Surrogate-model predictions for possibly hypothetical materials:

Calculations on Ge(AsO4)F [Pnma] with ML-r2SCAN yield an energy of zero-point lattice vibrations of 78 meV atom⁻¹.
Calculations on rhombohedral Cs3La2(NH2)9 [R-3c] with ML-r2SCAN yield an effective mass of holes in the a–b plane of 6.3 mₑ.
With ML-r2SCAN+U, we obtain for Ba3Mg10S17 [R-3m] a vib. free energy (50 K) of 39.7 meV atom⁻¹.
Calculations on La2Ni4AgSn3 [P-4m2] with ML-r2SCAN yield an unscreened Drude ħω_p of 3.82 eV.